ML estimates for real and hypothetical materials.

ML-r2SCAN gives FePdN (P6̄2m, #189) a density of states at the Fermi level of 0.421 per eV per atom.
ML-r2SCAN predicts that PtSnMg₃La₂ (C2/m, #12) has a density of states at the Fermi level of 0.498 per eV per atom.